Surrogate-model predictions

{"compound": "anatase TiO2", "system": "Ga_O-Sc_Ti complex", "method": "ML-estimated HSE06", "remark": "shallow levels aren't counted", "energy of the +4/+2 transition below the conduction band bottom [eV]": 1.28}
{"compound": "wurtzite GaN", "space_group": "P63mc", "system": "nearest-neighbour pair of an interstitial Cr atom and Mn at a site normally held by Ga", "method": "ML-HSE06", "binding energy at E_F = mid-gap [eV]": 1.91}
{"compound": "rhombohedral LaAlO3", "space_group": "R-3c", "system": "single Li atom replacing La as a nearest neighbour of C at a site normally held by O", "method": "ML-estimated HSE06", "remark": "shallow levels aren't counted", "0/-2 level relative to the VBM [eV]": 3.32}
{"compound": "bixbyite Sc2O3", "system": "complex of an As_Sc substitution and Lu at a Sc site", "method": "ML-HSE06", "remark": "shallow levels aren't counted", "0/-2 level, VBM-referenced [eV]": 4.5}
{"compound": "HfZrO4", "space_group": "Pc", "system": "S_O-V_O complex, an ordered alloy", "method": "ML-estimated HSE06", "remark": "shallow levels aren't counted", "ε(+8/+6) above the valence band maximum [eV]": 0.8}
{"compound": "bixbyite In2O3", "system": "Sc on In's site next to a vacancy of In", "method": "ML-estimated HSE06", "remark": "shallow levels aren't counted", "transition level for 0/-3 relative to the VBM [eV]": 2.13}
{"compound": "monoclinic ZrO2", "space_group": "P21/c", "system": "Y_Zr substitutional defect and W on the Zr sublattice on neighbouring sites", "method": "surrogate HSE06", "remark": "shallow levels aren't counted", "transition level below conduction band (+1/0) [eV]": 2.05}
{"compound": "Si2N2O", "space_group": "Cmc21", "system": "+1 state of Ta in interstitial configuration, orthorhombic", "method": "surrogate r2SCAN", "migration barrier [eV]": 0.82}
{"compound": "HfO2", "space_group": "P21/c", "system": "Br hopping via vacancies, monoclinic, on O's site, paired with a vacancy of O, charge +3", "method": "ML-estimated r2SCAN", "hopping barrier for long-range diffusion [eV]": 2.4}
{"compound": "4H-SiC", "space_group": "P63mc", "system": "Fe_i interstitial beside S at a C site", "method": "ML-predicted HSE06", "remark": "shallow levels aren't counted", "+3/+2 transition level relative to the CBM (downward) [eV]": 2.4}
{"compound": "ZrSiO4", "space_group": "I41/amd", "system": "1NN complex of the Li interstitial with Na at a site normally held by Zr", "method": "ML-estimated HSE06", "association energy for Na_Zr(-1) + Li_i(+1) → Na_Zr–Li_i(0) [eV]": 0.99}
{"compound": "MgO", "space_group": "Fm-3m", "system": "As on O's site next to Sc on Mg's site", "method": "surrogate HSE06", "binding energy of the pair in charge state +3 [eV]": -0.7}
{"compound": "α-Al2O3", "space_group": "R-3c", "system": "H at an interstitial site with the Sn_Al substitutional defect as its nearest neighbour", "method": "surrogate HSE06", "binding energy with pair and constituents neutral [eV]": 2.77}
{"compound": "bulk 2H-MoS2", "system": "nearest-neighbour pair of the Mg-on-Mo substitution and the Zr-on-Mo substitution", "method": "ML-predicted HSE06", "fixed-charge binding energy (q = -3) [eV]": -0.34}
{"compound": "zinc-blende InP", "system": "vacancy-assisted Re on In sites (with V_In) in the +1 charge state", "method": "estimated r2SCAN", "activation energy for migration [eV]": 2.24}
{"compound": "SiGe, ordered as zinc blende (the real alloy is random)", "system": "substitutional Au on the Si sublattice next to a vacancy on the Si site", "method": "ML-predicted HSE06", "remark": "shallow levels aren't counted", "depth of the -1/-2 level below the CBM [eV]": 0.37}
{"compound": "zinc-blende ZnS", "system": "interstitially diffusing Sr, q = +2", "method": "surrogate r2SCAN", "migration energy [eV]": 1.08}
{"compound": "tetragonal GeO2", "system": "Be on the Ge sublattice directly beside a vacant Ge site", "method": "estimated HSE06", "energy lowering upon pairing, Be_Ge(-2) + v_Ge(-4) → Be_Ge–v_Ge(-6) [eV]": -2.17}
{"compound": "alpha-Ge", "system": "Te_Ge-V_Ge pair", "method": "ML-HSE06", "remark": "shallow levels aren't counted", "transition level above valence band (0/-1) [eV]": 0.23}
{"compound": "α-SnO", "system": "Cu on Sn's site next to a vacancy of O", "method": "ML-HSE06", "binding energy associated with Cu_Sn(-1) + v_O(+2) → Cu_Sn–v_O(+1) [eV]": 0.9}
{"compound": "zinc-blende AlAs", "system": "S_int [0]", "method": "surrogate r2SCAN", "rate-limiting migration barrier [eV]": 1.06}
{"compound": "LiTaO3", "system": "interstitially diffusing Pd [+2], rhombohedral", "method": "ML-estimated r2SCAN", "migration energy [eV]": 1.87}
{"compound": "SiO2", "space_group": "P3221", "system": "interstitially diffusing Te with charge +2, α-quartz", "method": "ML-r2SCAN", "migration barrier [eV]": 0.53}
{"compound": "diamond (C)", "system": "complex of a vanadium interstitial and substitutional Al", "method": "surrogate HSE06", "remark": "shallow levels aren't counted", "(+1/0) charge transition level above the VBM [eV]": 3.01}
{"compound": "beta-Ga2O3", "space_group": "C2/m", "system": "N-on-O substitution and interstitial Fe side by side", "method": "ML-estimated HSE06", "equilibrium binding energy at the conduction band's bottom [eV]": 0.28}
{"compound": "crystalline InGaZnO4, with Ga and Zn ordered in rows", "system": "Te_O-V_In complex", "method": "ML-HSE06", "remark": "shallow levels aren't counted", "transition level for +1/0 relative to the VBM [eV]": 1.85}
{"compound": "diamond cubic Si", "system": "defect pair of a Pt substitutional and vanadium at an interstitial site", "method": "estimated HSE06", "remark": "shallow levels aren't counted", "E(+1/0) - E_VBM [eV]": 0.62}
{"compound": "zinc-blende GaP", "system": "Re on the Ga sublattice and one F atom in an interstitial position side by side", "method": "surrogate HSE06", "remark": "shallow levels aren't counted", "+1/0 charge-state transition energy above the VBM [eV]": 0.72}
{"compound": "cubic Y2O3", "space_group": "Ia-3", "system": "Al_Y-As_Y complex", "method": "ML-predicted HSE06", "remark": "shallow levels aren't counted", "transition level for -3/-4 relative to the VBM [eV]": 5.37}
{"compound": "cubic BAs", "space_group": "F-43m", "system": "interstitial Cu and interstitial Cl side by side", "method": "estimated HSE06", "binding energy at E_F = the valence band's top [eV]": 0.05}
{"compound": "In0.5Ga0.5As, with In and Ga in alternate (001) planes (the real alloy is mostly random)", "system": "nearest-neighbor pair of a chlorine atom at an interstitial site and antimony in place of one indium atom", "method": "surrogate HSE06", "E_B (neutral) [eV]": 1.04}
{"compound": "La2O3", "space_group": "P-3m1", "system": "interstitially diffusing Sn in the +2 charge state, hexagonal", "method": "ML-estimated r2SCAN", "rate-limiting migration barrier [eV]": 1.09}